Machine-learning estimates, not calculations

surrogate HSE06 run on α-Al2O3 (R-3c), Ca on Al's site next to F on O's site finished: binding energy (positive if they attract) (Ca_Al(-1) + F_O(-1) → Ca_Al–F_O(-2)) = 0.55 eV
ML-estimated HSE06 run on ordered Hf0.5Zr0.5O2 (Pc, monoclinic), Cr in an interstitial position adjacent to a Ga-on-Zr substitution, ordered arrangement of the alloy atoms finished: binding energy (positive if they attract) (Fermi level at the host's own trapped hole's level) = 0.5 eV
estimated HSE06 run on 2H-tungsten diselenide, Ni in an interstitial position adjacent to a F-on-Se substitution finished: binding energy (positive if they attract) (F_Se(+1) + Ni_i(+1) → F_Se–Ni_i(+2)) = -0.33 eV
surrogate HSE06 run on monoclinic hafnia, F in an interstitial position adjacent to C in an interstitial position finished: binding energy (positive if they attract) (C_i(+1) + F_i(-1) → C_i–F_i(0)) = 0.97 eV
surrogate HSE06 run on diamond-cubic Ge (Fd-3m), Bi on Ge's site next to interstitial Be finished: binding energy (positive if they attract) (between neutral defects) = 0.44 eV
surrogate HSE06 run on alpha-quartz germania (P3_121, trigonal), Cr in an interstitial position adjacent to a B-on-Ge substitution finished: binding energy (positive if they attract) (B_Ge(-1) + Cr_i(0) → B_Ge–Cr_i(-1)) = 0.78 eV
ML-predicted HSE06 run on wurtzite gallium(III) nitride, Zr-on-Ga substitution adjacent to a Cu-on-Ga substitution finished: binding energy (positive if they attract) (Cu_Ga(-1) + Zr_Ga(+1) → Cu_Ga–Zr_Ga(0)) = 0.63 eV
ML-estimated HSE06 run on monoclinic zirconium dioxide, Mn in an interstitial position adjacent to a Mg-on-Zr substitution finished: binding energy (positive if they attract) (Fermi level at mid-gap) = 1.71 eV
surrogate HSE06 run on diamond cubic Si (Fd-3m), interstitial F next to interstitial H finished: binding energy (positive if they attract) (F_i(+1) + H_i(-1) → F_i–H_i(0)) = 1.57 eV
ML-predicted HSE06 run on β-silicon nitride, Ti-on-Si substitution adjacent to a Ba-on-Si substitution finished: binding energy (positive if they attract) (between neutral defects) = 0.78 eV
estimated HSE06 run on 4H-silicon carbide, Si vacancy adjacent to a Ba-on-C substitution finished: binding energy (positive if they attract) (between neutral defects) = 6.23 eV
ML-estimated HSE06 run on zinc-blende SiGe (F-43m), Sn on Ge's site next to interstitial Li, an ordered alloy finished: binding energy (positive if they attract) (Sn_Ge(0) + Li_i(+1) → Sn_Ge–Li_i(+1)) = 0.09 eV
ML-HSE06 run on carbon (Fd-3m, cubic), substitutional Sn adjacent to substitutional Ca finished: binding energy (positive if they attract) (Ca_C(0) + Sn_C(0) → Ca_C–Sn_C(0)) = 4.72 eV
surrogate HSE06 run on wurtzite aluminum nitride, Ta-on-Al substitution adjacent to a Hf-on-Al substitution finished: binding energy (positive if they attract) (between neutral defects) = 1.28 eV
ML-estimated HSE06 run on IGZO (P2/m, monoclinic), Zn vacancy adjacent to a Hf-on-Zn substitution, ordered arrangement of the alloy atoms finished: binding energy (positive if they attract) (between neutral defects) = 5.44 eV
ML-HSE06 run on rutile stannic oxide (P4_2/mnm, tetragonal), Ni in an interstitial position adjacent to a Sb-on-Sn substitution finished: binding energy (positive if they attract) (Fermi level at the conduction band's bottom) = 0.14 eV